| Crystal | Space group | System | Method | Remark | Result |
|---|---|---|---|---|---|
| Fe3Si7Bi7Ir11 | #12 | - | ML-r²SCAN | - | predicted band gap 0.00 eV |
| W2SeS3 | #6 | hydrogen interstitial defect | ML-r2SCAN+rVV10 with HSE06 band edges | further charges may be stable | transition level above valence band (0/-1) 1.29 eV |
| InBa4As3Te | #65 | - | ML-r2SCAN+rVV10 | - | shear modulus 17.3 GPa |
| interface between Sc2Pt and InGaAs2(001) | - | - | ML-r²SCAN | - | interface energy -0.59 J/m² |
| a-Si0.65Al0.24Y0.11O1.282N0.362 | - | - | ML-r²SCAN | a learned potential made the glass | formation energy -2.58 eV/atom |
| interface of Ca0.5Pb0.5Ti0.75Ge0.25O3 with LaGaO3, pseudomorphic on LaGaO3(001) | - | - | an ML model of a dielectric-dependent hybrid + spin-orbit coupling | this method failed a lab check | electron barrier from the first layer into the second 1.95 eV |
| Y3LaSr3BaSe8 | #67 | - | ML-r2SCAN+rVV10 | - | predicted band gap 0.00 eV |
| BeSrPr2O5 | #14 | - | ML-HSE06 | 4f levels left out | predicted band gap 5.37 eV |
| Fd-3m LaRh2(100) on P-4m2 Ga2AsP(100) [zincblende (110)] | - | - | ML-r2SCAN+rVV10 with HSE06 band edges | this method failed a lab check | electron barrier 1.18 eV |
| CuBCl4 | #112 | - | ML-HSE06 | - | predicted band gap 5.08 eV |
| amorphous 27.4Ta2O5–54.8SiO2–17.8TiO2 (mol%) | - | - | an ML model of a learned potential | - | density 4.40 g/cm³ |
| aluminum containing dissolved zinc at 500 kelvin | - | - | ML-r²SCAN | - | free energy of segregation to grain boundaries -0.16 eV |
| amorphous Sb48Ge38Ti14 oxide | - | - | ML-r2SCAN+rVV10 | a learned potential made the glass | formation energy -1.76 eV/atom |
| orthorhombic ScAlN2(110) [wurtzite (10-10)]/rhombohedral RbHoSe2(10-11) | - | - | ML-r2SCAN+rVV10 with HSE06 band edges | 4f levels left out | valence offset (film less substrate) -0.10 eV |
| cubic RuAl(100)/cubic KHgF3(100) interface | - | - | ML-r2SCAN+rVV10 with HSE06 band edges | this method failed a lab check | electron barrier -0.02 eV |
| Ag3CsSe2 | #164 | - | ML-r2SCAN+rVV10 | - | predicted band gap 1.88 eV |